## SrSi4N6 (Cmcm)
ML-r²SCAN results
cohesive energy: 5.76 eV atom⁻¹

## Ba3LaY3ScSe4 (P42/mnm)
ML-r2SCAN+rVV10 results
cohesive energy: 4.72 eV atom⁻¹

## Na4ZnU3Sb8 (R-3m)
ML-r²SCAN results
cohesive energy: 3.16 eV atom⁻¹

## Ag3FeWV3O12 (P21)
ML-r²SCAN results
cohesive energy: 5.39 eV atom⁻¹